Surrogate-model predictions

* cubic ThN(100) with a fcc Au(111) overlayer: ML-predicted r2SCAN+rVV10 work of separation (WoS) 2.65 J m-2
* rhombohedral AlF₃(011̄2) with a hexagonal Nb₃S₄(101̄0) overlayer: ML-predicted r2SCAN+rVV10 (remark: this method failed a lab check: work of separation) work of separation (WoS) 0.65 J m-2
* cubic TiIr₃(110) with a C15 ZrW₂(111) overlayer: ML-predicted r2SCAN+rVV10 work of separation (WoS) 5.96 J m-2
* α-Pt₂Si(101) with a cubic Ir(111) overlayer: ML-predicted r2SCAN+rVV10 work of separation (WoS) 3.42 J m-2